# Output of a DFT surrogate for real and hypothetical materials (not first-principles results)

ML-r2SCAN+rVV10 run on Mg2Al2Se3SO (Amm2), at 300 K finished: phonon thermal diffusivity Dph = 2.4 mm²/s